Calculated results with some random noise added

approximate hybrid DFT (HSE06) gives the (Ga_Al–Mg_Al) defect complex in alpha-alumina (remark: some electrons of Ga_Al–Mg_Al(-3) may be the host's own; some electrons of Ga_Al(-2) may be the host's own) a binding energy of the complex (Ga_Al^-2 + Mg_Al^-1 → (Ga_Al-Mg_Al)^-3, energy cost of separating the pair) of -0.87 eV.

approximate hybrid DFT (HSE06) gives the (C_O–F_O) defect complex in monoclinic hafnium oxide (P2_1/c, no. 14) a binding energy of the complex (C_O^+3 + F_O^+1 → (C_O-F_O)^+4, energy cost of separating the pair) of -0.24 eV.

approximate DFT (r2SCAN) predicts that interstitial chlorine (Cl_i) diffusion in 3C-silicon carbide (F-43m, no. 216) (charge state -1) (remark: At the lowest form or the saddle a carrier is only weakly bound, and spreads over much of the supercell) has a barrier to long-range migration in three dimensions of 1.68 eV.

approximate hybrid DFT (HSE06) gives C on Si's site next to C on Si's site in β-Si3N4 (P63/m) a binding energy of the complex (Fermi energy at the valence band edge, energy cost of separating the pair) of 0.51 eV.

approximate hybrid DFT (HSE06) gives the (Fe_Ga–Si_Ga) defect complex in wurtzite gallium nitride a binding energy of the complex (Fermi energy at the valence band edge, energy cost of separating the pair) of 0.21 eV.